Output of a DFT surrogate for real and hypothetical materials (not calculations):

Q: What does ML-r2SCAN+rVV10 with HSE06 band edges give for monolayer PdSe2 on Co(10-10) (remark: this method failed a lab check)?
A: The n-SBH is 1.11 eV.

Q: What does ML-r2SCAN+rVV10 with HSE06 band edges give for a Tl (10-10) contact to 1L-MoSSe (Se side down) (remark: this method failed a lab check)?
A: The n-SBH is 0.49 eV.

Q: What does ML-r2SCAN+rVV10 with HSE06 band edges give for an Ir (100) contact to 1L-GeSe (remark: this method failed a lab check)?
A: The n-SBH is 0.72 eV.

Q: What does ML-r2SCAN+rVV10 with HSE06 band edges give for a RhTe2 contact to 1L-GaTe (remark: this method failed a lab check)?
A: The n-SBH is 1.07 eV.

Q: What does ML-r2SCAN+rVV10 with HSE06 band edges give for a NbS2 contact to 1L-MoSSe (Se side down) (remark: this method failed a lab check)?
A: The n-SBH is 1.84 eV.

Q: What does ML-r2SCAN+rVV10 with HSE06 band edges give for a Sb (0001) contact to 1L-BiOBr (remark: this method failed a lab check)?
A: The n-SBH is -0.19 eV.

Task: estimate the ML-r2SCAN+rVV10 with HSE06 band edges result for monolayer PtSe2 on Ti(11-20) (remark: this method failed a lab check).
Answer: n-SBH 1.78 eV

Q: What does ML-r2SCAN+rVV10 with HSE06 band edges give for a Sb (01-12) contact to 1L-GeS (remark: this method failed a lab check)?
A: The n-SBH is 1.14 eV.

Q: What does ML-r2SCAN+rVV10 with HSE06 band edges give for an Y (10-10) contact to 1L-WSSe (S side down) (remark: this method failed a lab check)?
A: The n-SBH is 0.76 eV.

Task: estimate the ML-r2SCAN+rVV10 with HSE06 band edges result for an Al (111) contact to 1L-GeS (remark: this method failed a lab check).
Answer: n-SBH 0.90 eV

Q: What does ML-r2SCAN+rVV10 with HSE06 band edges give for a Ta (100) contact to 1L-PdS2 (remark: this method failed a lab check)?
A: The n-SBH is 1.40 eV.

Q: What does ML-r2SCAN+rVV10 with HSE06 band edges give for a Pt (100) contact to 1L-GaS (remark: this method failed a lab check)?
A: The n-SBH is 1.11 eV.

Q: What does ML-r2SCAN+rVV10 with HSE06 band edges give for a TaN (110) contact to 1L-PdS2 (remark: this method failed a lab check)?
A: The n-SBH is 1.17 eV.

Task: estimate the ML-r2SCAN+rVV10 with HSE06 band edges result for a 1T-TaS2 contact to 1L-PtTe2 (remark: this method failed a lab check).
Answer: n-SBH 0.84 eV

Task: estimate the ML-r2SCAN+rVV10 with HSE06 band edges result for a Ca2N contact to 1L-Bi2Se3 (remark: this method failed a lab check).
Answer: n-SBH -0.71 eV

Q: What does ML-r2SCAN+rVV10 with HSE06 band edges give for an Au (100) contact to 1L-WSSe (S side down) (remark: this method failed a lab check)?
A: The n-SBH is 0.66 eV.

Task: estimate the ML-r2SCAN+rVV10 with HSE06 band edges result for monolayer PdSe2 on Pb(110) (remark: this method failed a lab check).
Answer: n-SBH 0.66 eV

Task: estimate the ML-r2SCAN+rVV10 with HSE06 band edges result for a ZrSiTe contact to 1L-GaS (remark: this method failed a lab check).
Answer: n-SBH 1.33 eV

Q: What does ML-r2SCAN+rVV10 with HSE06 band edges give for a Nb (110) contact to 1L-MoSe2 (remark: this method failed a lab check)?
A: The n-SBH is 0.76 eV.

Q: What does ML-r2SCAN+rVV10 with HSE06 band edges give for a ZrSiS contact to 1L-MoSi2N4 (remark: this method failed a lab check)?
A: The n-SBH is 1.26 eV.

Q: What does ML-r2SCAN+rVV10 with HSE06 band edges give for a Cd (0001) contact to 1L-ZrSe2 (remark: this method failed a lab check)?
A: The n-SBH is 0.21 eV.

Q: What does ML-r2SCAN+rVV10 with HSE06 band edges give for a TaC (100) contact to 1L-InSe (remark: this method failed a lab check)?
A: The n-SBH is -0.01 eV.

Q: What does ML-r2SCAN+rVV10 with HSE06 band edges give for monolayer SnSe2 on NbS2 (remark: this method failed a lab check)?
A: The n-SBH is 0.98 eV.

Q: What does ML-r2SCAN+rVV10 with HSE06 band edges give for a ZrSiS contact to 1L-MoSSe (Se side down) (remark: this method failed a lab check)?
A: The n-SBH is 1.25 eV.